Surrogate-model predictions

Calculations on PrNbO$_{4}$(22$\bar{1}$) with a Co$_{2}$AlSi$_{2}$(0001) overlayer with ML-estimated r2SCAN+rVV10 (remark: this method failed a lab check: work of separation) yield an ideal work of separation (W$_{sep}$) of 1.42 J m⁻².
Calculations on cubic ZrO$_{2}$(110) with a Cr$_{3}$Si(110) overlayer with ML-estimated r2SCAN+rVV10 (remark: this method failed a lab check: work of separation) yield an ideal work of separation (W$_{sep}$) of 3.12 J m⁻².